# Neural-network predictions (not calculations)

We ran ML-r2SCAN+U on PaNi2K3O6 (C2/m) and found that its average electron effective mass is 18.5 m_e. We ran ML-r2SCAN, without spin-orbit coupling, over all directions on LuRbO2 (P6_3/mmc) and found that its average electron effective mass is 0.51 m_e. When Ba4As2O (I4mm) is calculated with ML-r2SCAN+rVV10, the average electron effective mass is 0.31 m_e. We ran ML-DFT-r2SCAN on Ti7MnO16 (P-1) and found that its average electron effective mass is 5.6 m_e. When Zr3Mg4Ca8N12 (P-1) is calculated with ML-r2SCAN+rVV10, the average electron effective mass is 0.56 m_e. When ordered SrTe0.5Se0.5 (P2_1/c) is calculated with ML-r2SCAN+rVV10, the average electron effective mass is 0.41 m_e. We ran ML-r2SCAN+U on Ni5O12Nb2 (C2) and found that its average electron effective mass is 4.1 m_e. We ran ML-DFT-r2SCAN on Mg3CaSi2O8 (P-1) and found that its average electron effective mass is 0.44 m_e. When Hf2CaBa3O9 (C2/c) is calculated with ML-DFT-r2SCAN, the average electron effective mass is 1.15 m_e. We ran ML-DFT-r2SCAN on Sr3SeS2 (Immm) and found that its average electron effective mass is 0.41 m_e. We ran ML-r2SCAN+rVV10 on IrAuBr4 (P-1) and found that its average electron effective mass is 1.28 m_e. We ran ML-DFT-r2SCAN on SnPbNa2F6 (R3) and found that its average electron effective mass is 1.20 m_e. We ran ML-DFT-r2SCAN on SrZn2As2O8 (R-3) and found that its average electron effective mass is 0.37 m_e. We ran ML-r2SCAN+U on Mg2Cr4NiP4O18 (R-3m) and found that its average electron effective mass is 9.3 m_e. When C16H17NO5 (P-1) is calculated with ML-r2SCAN+rVV10, the average electron effective mass is 8.3 m_e. When Ga5Sb3Se3 (Pmm2) is calculated with ML-DFT-r2SCAN, the average electron effective mass is 0.109 m_e. We ran ML-DFT-r2SCAN on AcSN2I (P2) and found that its average electron effective mass is 1.26 m_e. We ran ML-r2SCAN+U+rVV10 on MnHfCl6 (Cmmm) and found that its average electron effective mass is 2.70 m_e. When Ag2Ga2GeS6 (Cc) is calculated with ML-DFT-r2SCAN, the average electron effective mass is 0.263 m_e. When C2H7O8PSr (P2_1/c) is calculated with ML-r2SCAN+rVV10, the average electron effective mass is 8.8 m_e. When GeOs2SiS4 (P1) is calculated with ML-r2SCAN+rVV10, the average electron effective mass is 0.73 m_e. When BeAlO5P (Pnma) is calculated with ML-DFT-r2SCAN, the average electron effective mass is 0.51 m_e. When Hf2RuBa4O10 (Cmc2_1) is calculated with ML-DFT-r2SCAN, the average electron effective mass is 8.5 m_e. We ran ML-r2SCAN+rVV10 on In6Te7SeBr2 (Pna2_1) and found that its average electron effective mass is 0.30 m_e.